Surrogate-model predictions

At the ML-r2SCAN+rVV10 level, the Ag2F (01-11) [P-3m1]/ZnSe (110) [F-43m] interface (remark: this method failed a lab check: work of separation) shows an ideal work of separation (W_sep) of 0.76 J/m2.